{"compound": "Cd5OS4", "space_group": "I-4m2, tetragonal", "system": "Cl at the S position (ClS)", "method": "ML-r2SCAN with HSE06 band edges", "remark": "further charges may be stable", "(0/-) thermodynamic transition level above the valence band edge [eV]": 2.1}
{"compound": "SrY2PdO6", "space_group": "P21/c", "method": "ML-DFT (r2SCAN)", "average electron effective mass [m0]": 4}